Surrogate-model predictions (not calculations).

| crystal | space group | functional | C11 [GPa] |
|---|---|---|---|
| AuSe2Cu5 | C2/c | ML-r2SCAN+rVV10 | 110 |
| RuBi2O5 | P1 | ML-r2SCAN+rVV10 | 138 |
| InSnSiN3 | Pmn21 | ML-r2SCAN+rVV10 | 213 |
| GaInPt | C2/m | ML-DFT-r2SCAN | 156 |
| Ga8Ir3Sn2 | I-43d | ML-DFT-r2SCAN | 182 |
| Pd12La4Te | P222 | ML-DFT-r2SCAN | 155 |
| C24H20Br2O10Pb2 | Fdd2 | ML-r2SCAN+rVV10 | 30 |
| PtPdHf | P4/nmm | ML-DFT-r2SCAN | 227 |
| C6H6CdINO3 | P-1 | ML-r2SCAN+rVV10 | 25 |
| Ba2AlCu2 | P4/mbm | ML-DFT-r2SCAN | 46 |
| Co2Eu2As3 | C2/m | ML-DFT-r2SCAN | 113 |
| IrInSc2O8 | Cmmm | ML-DFT-r2SCAN | 366 |
| Cr4Sr7O19 | P-1 | ML-DFT-r2SCAN | 99 |
| Al2Ca3Na3P4N3 | P-1 | ML-DFT-r2SCAN | 119 |
| Mg2CdZnSe4 | I-42m | ML-r2SCAN+rVV10 and r2SCAN | 71 |
| Al3Pd2Ce | P6/mmm | ML-DFT-r2SCAN | 183 |